Estimated by a model fitted to DFT

formula	functional	remark	result
V2AlC(10-10)/Cr(110)	estimated r²SCAN+rVV10	-	ideal work of separation (W_sep) 3.47 J/m²
Pb2ZrTiO6(100) [perovskite (110)]/WSe2(0001)	estimated r²SCAN+rVV10	-	ideal work of separation (W_sep) 0.36 J/m²
P-3m1 CaMg2Sb2(0001) on P63mc PbI2(0001)	estimated r²SCAN+rVV10	-	ideal work of separation (W_sep) 0.31 J/m²
Ni(001)/TaN-terminated ε-Fe2N-type Ta2N(11−21)	estimated r²SCAN+rVV10	this method has passed no lab check, and failed one on pairs that react	separation work 4.82 J/m²